ML estimates for known or invented materials (not calculations).

[ML-DFT-r2SCAN] cubic Sc6Sn2N (Fm-3m): bulk modulus = 85 GPa
[ML-r2SCAN+rVV10] orthorhombic La6Au5 (Immm), (013) face: surface energy = 1.0 J/m²
[ML-DFT-r2SCAN] Zr5Nb8Sb10Ir5 (P-1): shear modulus = 62 GPa
[ML-DFT-r2SCAN] BaGaGe (P63/mmc), (10-10) surface: work function = 2.5 eV
[ML-DFT-r2SCAN] ScO2Ga (I-4): shear modulus = 20 GPa
[ML-r2SCAN+rVV10] tetragonal Mo2B(101)/cubic GaP(110) junction (remark: this method failed a lab check): work of separation = 2.9 J/m²
[ML-r2SCAN+U] triclinic MgNi2TeO6 (P-1), calculated at 300 K: isotopically pure lattice thermal conductivity = 8 W/(m K)
[ML-r2SCAN+rVV10] Pm-3m BaMoO3(100) on P3221 SiO2(01-11) (remark: this method failed a lab check): work of separation = 2.0 J/m²
[an ML model of the study of a defect (r2SCAN, against HSE06's band edges)] calciotantite (CaTa4O11), interstitial hydrogen atom (remark: further charges may be stable): defect's formation energy in mid-gap, under the growth that favours it = 0.2 eV
[ML-DFT-r2SCAN] tetragonal CaLa4Au5 (P4/mmm), (310) face: work function = 2.9 eV
[ML-r2SCAN+rVV10] amorphous Ti61Bi28Sr11 oxide (remark: a learned potential made the glass): formation energy = -2.8 eV/atom
[ML-r2SCAN+rVV10 with HSE06 band edges] cubic Co(110) deposited on cubic La2Hf2O7(110) (remark: this method failed a lab check): electron barrier = 2.1 eV
[ML-DFT-r2SCAN] Hf2ThSiO8 (I-4): shear modulus = 60 GPa
[ML-r2SCAN+rVV10] orthorhombic NiSbSe2Cl (Pnma): mean electron mass = 0.7 electron masses
[ML-DFT-r2SCAN] BaNi2P2 (I4/mmm), neutral Ni vacancy, Ni-rich: defect formation energy = 1.2 eV
[an ML model of the study of adsorption in HSE06 (starting from r2SCAN+rVV10's structures)] orthorhombic Be3Ti2O7 (Cmc2_1), (010) face: adsorption energy of S by HSE06 = 1.0 eV
[ML-DFT-r2SCAN] tetragonal TiTe4Pb3O14 (I-42m): bulk modulus = 58 GPa
[ML-HSE06 with spin–orbit coupling] SiGe (43.75% Ge)/AlGaAs (75% Al) interface, pseudomorphic on Ge(001) (remark: this method failed a lab check): electron barrier from the first layer into the second = 0.4 eV
[ML-r2SCAN+rVV10 with HSE06 band edges] Bi(01-12)–ML MoSe2 interface (remark: this method failed a lab check): electron barrier = 0.6 eV
[ML-r2SCAN+rVV10] Si0.51Ca0.25Ta0.24O1.87 glass (remark: a learned potential made the glass): density = 4.0 g/cm³
[ML-r2SCAN on a learned potential's paths] tetragonal ZrIrRh2B (P4/mmm), rhodium vacancy diffusion, path: the easiest: migration barrier = 2.7 eV
[ML-r2SCAN+rVV10] amorphous Ge27Se62Te11 (remark: a learned potential made the glass): Young's modulus = 15 GPa
[ML-DFT-r2SCAN] rhombohedral La4Co6Ni2P4Se3N (R3m): resistivity at 300 K = 83 μΩ cm
[ML-DFT-r2SCAN] monoclinic Ge2TmTaO6 (P2_1/c), calculated at 300 K: isotopically pure lattice thermal conductivity = 2.6 W/(m K)
[an ML model of a dielectric-dependent hybrid with spin–orbit coupling] KTaO3/Ba0.5Ca0.5HfO3 interface, pseudomorphic on BaTiO3(001) (remark: this method failed a lab check): hole barrier from the first layer into the second = 0.2 eV
[ML-DFT-r2SCAN] Se8CuAg7 (P-1), (1-11) surface: adsorption energy of H by r2SCAN = -0.1 eV
[ML-DFT-r2SCAN] silicon lanthanum oxynitride glass (La/(Si+La) = 0.44, N/(N+O) = 0.33) (remark: a learned potential made the glass): predicted gap with tail states = 3.2 eV
[ML-DFT-HSE06] Ba4Nb2WO12 (R3m), Nb vacancy (remark: further charges may be stable): transition level above valence band (+1/0) = 0.9 eV
[ML-DFT-r2SCAN] V3B2 contact on O-terminated diamond(100): interface energy = -3.4 J/m²
[ML-HSE06 with spin–orbit coupling] Cd0.5Mg0.5Se0.75Te0.25/InAs interface, pseudomorphic on GaSb(001) (remark: this method failed a lab check): hole barrier from the first layer into the second = -0.8 eV
[ML-DFT-HSE06] monoclinic Ga2Ti3O7 (P2_1/m): predicted band gap = 1.5 eV
[ML-r2SCAN+rVV10 with HSE06 band edges] tetragonal HfSiS(001) deposited on orthorhombic Sc2Te3(001) (remark: this method failed a lab check): electron barrier = 0.4 eV